ML estimates for materials that may not exist

[ML-r²SCAN] Sc₂AgAu₂Fe₃ (P4̄m2): cohesive energy = 4.19 eV per atom
[ML-r²SCAN] Ni₄H₂₄Pd₃Pt (Pm): cohesive energy = 2.85 eV per atom
[ML-r²SCAN] K₂In₄GeSe₈ (Cmm2): cohesive energy = 3.20 eV per atom
[ML-r²SCAN] NaLu₃BO₃ (R3m): cohesive energy = 6.01 eV per atom
[ML-r²SCAN] Ba₈In₇GaSn₈O₄ (I4/mmm): cohesive energy = 3.73 eV per atom
[ML-r²SCAN] Zr₂PdGe₂ (P6₃/mmc): cohesive energy = 5.50 eV per atom
[ML-r2SCAN+rVV10] TaAl₂C₃ (P3): cohesive energy = 6.64 eV per atom
[ML-r²SCAN] K₂Li₂IrO₄ (P2₁/c): cohesive energy = 4.16 eV per atom
[ML-r²SCAN] RbTi₂SbO₆ (P4mm): cohesive energy = 5.62 eV per atom
[ML-r²SCAN] LaGa₄Al (Cmcm): cohesive energy = 3.51 eV per atom
[ML-r²SCAN] La₃ZrN₄ (Cmmm): cohesive energy = 6.14 eV per atom
[ML-r²SCAN] KLaSe₂ (R3̄m): cohesive energy = 4.57 eV per atom
[ML-r2SCAN+rVV10] Cu₁₁RuGe₄S₁₆ (P4̄m2): cohesive energy = 4.07 eV per atom
[ML-r²SCAN] Mg₄Al₈PtRh₃ (P1): cohesive energy = 4.20 eV per atom
[ML-r²SCAN] Al₂Ca(O₂)₃ (P2₁3): cohesive energy = 5.33 eV per atom
[ML-r²SCAN] CeFe₃Ag₂ (P6/mmm): cohesive energy = 3.75 eV per atom
[ML-r²SCAN] Sr₅B₆ (Pmm2): cohesive energy = 4.36 eV per atom
[ML-r2SCAN+rVV10] VZnGa (Fdd2): cohesive energy = 3.40 eV per atom
[ML-r2SCAN+rVV10] Mg₂Se₃Te (P1): cohesive energy = 3.22 eV per atom
[ML-r²SCAN] Ba₄PtS₃ (Cmcm): cohesive energy = 4.86 eV per atom
[ML-r2SCAN+rVV10] Sr₂Ca₃H₁₀ (Pbcn): cohesive energy = 2.92 eV per atom
[ML-r²SCAN] KBaTiTaO6 (P21): cohesive energy = 6.42 eV per atom
[ML-r²SCAN] K2Pm7In6Si3C4 (Pm): cohesive energy = 4.65 eV per atom
[ML-r²SCAN] LaScW3N8 (R-3): cohesive energy = 6.38 eV per atom